Formula; Space group; Method; Formation energy per atom [eV atom⁻¹]
YTe2Pt2; I4/mmm; ML-r2SCAN; -0.78
Sr4Y4BiTe3; P6mm; ML-r2SCAN; -1.10
Cu2Se3; P63/mmc; ML-r2SCAN+rVV10; -0.03
PtNb2O6; Pmm2; ML-r2SCAN; -2.30
Al6Cl6N2S; Pm-3m; ML-r2SCAN+rVV10; -1.32
Ca3Pd6Ga2; Im-3m; ML-LDA; -0.73
Hf3Zr2TaN6; C2/m; ML-r2SCAN; -1.77
MnPd3Au3; R-3; ML-r2SCAN; -0.24